Estimates for ideal, clean interfaces

When P42/mnm GeO2(110) on P63/mmc AgAlO2(10-10) is calculated with estimated r2SCAN+rVV10, the ideal work of separation is 0.49 J/m^2. When trigonal ZrTe2(0001)/orthorhombic AgCuS(001) is calculated with estimated r2SCAN+rVV10 (remark: this method failed a lab check: work of separation), the ideal work of separation is 0.52 J/m^2. When tetragonal Sn(110)/tetragonal Bi2O2Te(112) is calculated with estimated r2SCAN+rVV10 (remark: this method failed a lab check: work of separation), the ideal work of separation is 0.61 J/m^2. When hexagonal Pt2Si3(10-10)/cubic Ge(100) is calculated with estimated r2SCAN+rVV10 (remark: this method failed a lab check: work of separation), the ideal work of separation is 1.92 J/m^2. When hexagonal Ru(10-10)/hexagonal NiAs(10-11) is calculated with estimated r2SCAN+rVV10, the ideal work of separation is 3.8 J/m^2. When cubic LaRu2(110)/orthorhombic YFeO3(001) is calculated with estimated r2SCAN+rVV10 (remark: this method failed a lab check: work of separation), the ideal work of separation is 2.63 J/m^2. We ran estimated r2SCAN+rVV10 on tetragonal Hf2Si(001)/cubic HfRu(100) and found that its ideal work of separation is 5.95 J/m^2. When cubic YMg(110)/rhombohedral Al2O3(01-12) is calculated with estimated r2SCAN+rVV10 (remark: this method failed a lab check: work of separation), the ideal work of separation is 1.51 J/m^2. When B-terminated TiB2(0001) (aluminium diboride structure) with a Pd(001) overlayer is calculated with estimated r2SCAN+rVV10 (remark: this method has passed no lab check, and failed one on pairs that react), the ideal work of separation is 4.56 J/m^2. When rhombohedral PdCoO2(0001)/L12 ScRh3(111) is calculated with estimated r2SCAN+rVV10, the ideal work of separation is 5.03 J/m^2. When L21 Co2FeAl(111)/orthorhombic Ag2BaSnSe4(010) is calculated with estimated r2SCAN+rVV10 (remark: this method failed a lab check: work of separation), the ideal work of separation is 2.24 J/m^2. We ran estimated r2SCAN+rVV10 on orthorhombic Fe3Al2Si4(001)/monoclinic Ni5Ge3(110) and found that its ideal work of separation is 3.65 J/m^2. We ran estimated r2SCAN+rVV10 on cubic YbHg(110)/cubic ZnS(110) (remark: this method failed a lab check: work of separation) and found that its ideal work of separation is 1.53 J/m^2. When CsCl-type ThTe(100)/cubic PbS(100) is calculated with estimated r2SCAN+rVV10 (remark: this method failed a lab check: work of separation), the ideal work of separation is 2.84 J/m^2. When Pnnm FeAs2(001) on Pmc21 AlInN2(100) [wurtzite (11-20)] is calculated with estimated r2SCAN+rVV10, the ideal work of separation is 2.17 J/m^2. We ran estimated r2SCAN+rVV10 on P3121 GeO2(10-11) on Fm-3m RbBr(110) and found that its ideal work of separation is 0.65 J/m^2. We ran estimated r2SCAN+rVV10 on cubic YZn(100)/hexagonal NbN(10-10) and found that its ideal work of separation is 3.16 J/m^2. We ran estimated r2SCAN+rVV10 on hexagonal Pm(0001)/monoclinic Cu2SiS3(010) (remark: this method failed a lab check: work of separation) and found that its ideal work of separation is 2.26 J/m^2. We ran estimated r2SCAN+rVV10 on CsCl-type YbPd(110)/cubic GeTe(110) (remark: this method failed a lab check: work of separation) and found that its ideal work of separation is 1.83 J/m^2. When cubic ScPt3(110)/tetragonal ZrAl3(101) is calculated with estimated r2SCAN+rVV10, the ideal work of separation is 4.76 J/m^2. When β-YSF(10-10)/cubic BaZrO3(100) is calculated with estimated r2SCAN+rVV10, the ideal work of separation is 0.65 J/m^2. When R-3m Y2C(10-14) on I41/a CaZnF4(001) is calculated with estimated r2SCAN+rVV10 (remark: this method failed a lab check: work of separation), the ideal work of separation is 2.25 J/m^2. When tetragonal Ag2BaGeS4(100)/cubic Ge(111) is calculated with estimated r2SCAN+rVV10, the ideal work of separation is 1.17 J/m^2. When hexagonal Ti(10-11)/4H SiC(10-10) is calculated with estimated r2SCAN+rVV10 (remark: this method failed a lab check: work of separation), the ideal work of separation is 4.87 J/m^2. When monoclinic MoO2(010)/rhombohedral Bi4Se3(0001) is calculated with estimated r2SCAN+rVV10, the ideal work of separation is 0.39 J/m^2. When Pnnm CuSe2(010) on R-3m SrNiF6(11-20) is calculated with estimated r2SCAN+rVV10 (remark: this method failed a lab check: work of separation), the ideal work of separation is 0.48 J/m^2. When tetragonal Ni3P(100)/hexagonal WC(10-10) is calculated with estimated r2SCAN+rVV10, the ideal work of separation is 3.48 J/m^2. When F-43m LiZnP(110) on P63mc InN(11-20) is calculated with estimated r2SCAN+rVV10, the ideal work of separation is 1.06 J/m^2. When cubic RuAl(100)/β′-NbRu(111) is calculated with estimated r2SCAN+rVV10, the ideal work of separation is 6.34 J/m^2. We ran estimated r2SCAN+rVV10 on β-W(100)/cubic YZn(100) and found that its ideal work of separation is 4.24 J/m^2. We ran estimated r2SCAN+rVV10 on tetragonal TiAl(110)/hexagonal ScB2(0001) and found that its ideal work of separation is 5.69 J/m^2. We ran estimated r2SCAN+rVV10 on cubic TiRu(100)/anti-ThCr2Si2-type Gd2BiO2(103) and found that its ideal work of separation is 2.75 J/m^2.